formula & functional & remark & work of separation [J/m²] \\
\hline
Y$_2$SiO$_5$ (20-1) [C2/c] with an InAs (110) [F-43m] overlayer, fit 2 & ML-r2SCAN+rVV10 & this method failed a lab check & 0.65 \\